Machine-learning estimates, not calculations

Q: What does ML-estimated r2SCAN+rVV10 give for the LuIr2(111) (Fd-3m)/SnSe2(0001) (P-3m1) interface (remark: this method failed a lab check: work of separation)?
A: The interface separation energy is 3.01 J/m2.

Task: estimate the ML-estimated r2SCAN+rVV10 result for the MoGe2(001) (Pnma)/Fe(110) (Im-3m) interface.
Answer: interface separation energy 3.9 J/m2

Q: What does ML-estimated r2SCAN+rVV10 give for the Os(0001)–Al-terminated 211 MAX-type Nb2AlC(0001) interface (remark: this method has passed no lab check, and failed one on pairs that react)?
A: The work of interfacial separation per unit area is 4.75 J/m2.

Task: estimate the ML-estimated r2SCAN+rVV10 result for the BeO2H2(011) (P212121)/Ba3TiS5(001) (I4/mcm) interface.
Answer: interface separation energy 0.8 J/m2

Task: estimate the ML-estimated r2SCAN+rVV10 result for the Ta2GaC(0001) (P63/mmc)/Tc(0001) (P63/mmc) interface.
Answer: interface separation energy 5.57 J/m2

Task: estimate the ML-estimated r2SCAN+rVV10 result for Pm-3m TbZn(110) on P63/mmc Hf(10-11).
Answer: interface separation energy 2.78 J/m2

Q: What does ML-estimated r2SCAN+rVV10 give for the TaNi3(010) (Pmmn)/MnIr(101) (P4/mmm) interface?
A: The interface separation energy is 4.51 J/m2.

Q: What does ML-estimated r2SCAN+rVV10 give for the YbHg(110) (Pm-3m)/InNbO4(110) (P2/c) interface (remark: this method failed a lab check: work of separation)?
A: The interface separation energy is 2.65 J/m2.

Q: What does ML-estimated r2SCAN+rVV10 give for Fm-3m Pd(111) on P41212 TeO2(101) (remark: this method failed a lab check: work of separation)?
A: The interface separation energy is 1.2 J/m2.

Q: What does ML-estimated r2SCAN+rVV10 give for the BeTe(110) (F-43m)/ZnGeAs2(101) (I-42d) interface?
A: The interface separation energy is 0.58 J/m2.

Task: estimate the ML-estimated r2SCAN+rVV10 result for I-4 ZnIn2Se4(100) on I4/mmm Sr3Ti2O7(001).
Answer: interface separation energy 0.24 J/m2

Task: estimate the ML-estimated r2SCAN+rVV10 result for C2/m NbSb2(10-1) on P-6m2 WN(0001).
Answer: interface separation energy 2.85 J/m2

Task: estimate the ML-estimated r2SCAN+rVV10 result for the Nb3Pt(110) (Pm-3n)/GeO2(01-11) (P3121) interface (remark: this method failed a lab check: work of separation).
Answer: interface separation energy 3.84 J/m2

Task: estimate the ML-estimated r2SCAN+rVV10 result for the HfGe2(010) (Cmcm)/HoS(100) (Fm-3m) interface.
Answer: interface separation energy 2.31 J/m2

Q: What does ML-estimated r2SCAN+rVV10 give for the K(110)–molybdite-type MoO3(100) interface (remark: this method failed a lab check: a work of adhesion's change between two substrates)?
A: The work of interfacial separation per unit area is 2.19 J/m2.

Q: What does ML-estimated r2SCAN+rVV10 give for the PdCoO2(0001) (R-3m)/Bi2Ir2O7(111) (Fd-3m) interface?
A: The interface separation energy is 3.11 J/m2.

Task: estimate the ML-estimated r2SCAN+rVV10 result for the YbHg(110) (Pm-3m)/WO3(001) (P4/nmm) interface (remark: this method failed a lab check: work of separation).
Answer: interface separation energy 2.09 J/m2

Task: estimate the ML-estimated r2SCAN+rVV10 result for the PdSi(011) (Pnma)/Nb3Sn(110) (Pm-3n) interface.
Answer: interface separation energy 4.12 J/m2

Task: estimate the ML-estimated r2SCAN+rVV10 result for Fm-3m Al(100) on Pnma LaInO3(110) (remark: this method failed a lab check: work of separation).
Answer: interface separation energy 1.7 J/m2

Q: What does ML-estimated r2SCAN+rVV10 give for Fddd TiSi2(111) on Pmmn Ag3Sn(100)?
A: The interface separation energy is 1.48 J/m2.

Task: estimate the ML-estimated r2SCAN+rVV10 result for the MoO2(010) (P21/c)/PbTe(100) (Fm-3m) interface (remark: this method failed a lab check: work of separation).
Answer: interface separation energy 0.5 J/m2

Q: What does ML-estimated r2SCAN+rVV10 give for the NiSi3P4(100) (I-42m)/ZrO2(100) (Pca21) interface?
A: The interface separation energy is 1.02 J/m2.

Q: What does ML-estimated r2SCAN+rVV10 give for Fm-3m LaTe(100) on Pnma HfSi(001)?
A: The interface separation energy is 1.32 J/m2.

Q: What does ML-estimated r2SCAN+rVV10 give for the NdSe2(100) (P21/c)/BaZrO3(100) (Pm-3m) interface?
A: The interface separation energy is 0.98 J/m2.